Estimated by a model fitted to DFT

estimated r²SCAN+rVV10 predicts that cubic HoTl(110) grown on rhombohedral CsICl₂(101̄1) (remark: this method failed a lab check: work of separation) has a work of separation of 2.1 J/m².

estimated r²SCAN+rVV10 gives hexagonal PtSb(101̄1) grown on cubic InAs(100) (remark: this method failed a lab check: work of separation) a work of separation of 1.4 J/m².

estimated r²SCAN+rVV10 predicts that orthorhombic BaAg₂(011) grown on monoclinic AlNbO₄(110) (remark: this method failed a lab check: work of separation) has a work of separation of 1 J/m².

estimated r²SCAN+rVV10 gives cubic GaAs(111)A grown on rhombohedral RbSmS₂(0001) a work of separation of 0.3 J/m².

estimated r²SCAN+rVV10 gives orthorhombic BaI₂(100) grown on cubic BeSe(100) a work of separation of 0.7 J/m².

estimated r²SCAN+rVV10 gives Tl(0001) on a TiSi-terminated Ti₅Si₃(101̄1) substrate (remark: this method has passed no lab check, and failed one on pairs that react) a work of separation of 1.6 J/m².

estimated r²SCAN+rVV10 predicts that I4/mmm Ba2SnO4(001) on Fm-3m SrF2(111) has a work of separation of 0.3 J/m².

estimated r²SCAN+rVV10 predicts that TaN(101̄1) (P6̄2m) grown on cubic ZrN(100) has a work of separation of 2.3 J/m².

estimated r²SCAN+rVV10 predicts that tetragonal PdHg(101) grown on tetragonal NbPd₃(101) has a work of separation of 3.2 J/m².

estimated r²SCAN+rVV10 predicts that antifluorite Na₂Te(111) grown on rhombohedral KErS₂(101̄4) has a work of separation of 0.4 J/m².

estimated r²SCAN+rVV10 gives CoAl(110) on a MgWO₄(010) substrate (remark: this method failed a lab check: a work of adhesion's change between two substrates) a work of separation of 0.8 J/m².

estimated r²SCAN+rVV10 predicts that cubic TiRu(100) grown on cubic CoSi₂(110) has a work of separation of 4.5 J/m².

estimated r²SCAN+rVV10 predicts that tetragonal AgInSe₂(101) grown on fluorite ThO₂(111) has a work of separation of 0.4 J/m².

estimated r²SCAN+rVV10 gives cubic Ni₃Ge(111) grown on cubic LuRh₂(111) a work of separation of 4.1 J/m².

estimated r²SCAN+rVV10 gives hexagonal Pt₂Si₃(101̄0) grown on orthorhombic SrRuO₃(010) a work of separation of 2.2 J/m².

estimated r²SCAN+rVV10 gives cubic V₃Ge(111) grown on orthorhombic CsCuO(110) (remark: this method failed a lab check: work of separation) a work of separation of 0.6 J/m².

estimated r²SCAN+rVV10 predicts that I41md NbP(001) on Pm-3m Fe4N(100) has a work of separation of 4.5 J/m².

estimated r²SCAN+rVV10 gives FeB-type ZrGe(001) grown on C15 YNi₂(110) a work of separation of 3.2 J/m².

estimated r²SCAN+rVV10 gives TiSi2-type RuAl₂(001) grown on hexagonal BN(0001) a work of separation of 0.4 J/m².

estimated r²SCAN+rVV10 gives Pm-3m ScAl3(110) on Fm-3m NaBr(100) (remark: this method failed a lab check: work of separation) a work of separation of 0.4 J/m².

estimated r²SCAN+rVV10 predicts that R-3m RbYS2(11-20) on P42/mnm TiO2(100) has a work of separation of 0.5 J/m².

estimated r²SCAN+rVV10 predicts that P6/mmm LaCu2(10-11) on P4/mbm YB4(100) has a work of separation of 2.4 J/m².

estimated r²SCAN+rVV10 predicts that cubic MgS(100) grown on rhombohedral Ba₂NF(101̄4) has a work of separation of 0.7 J/m².

estimated r²SCAN+rVV10 gives NaTl-type LiGa(110) grown on orthorhombic Sc₂S₃(001) (remark: this method failed a lab check: work of separation) a work of separation of 1.1 J/m².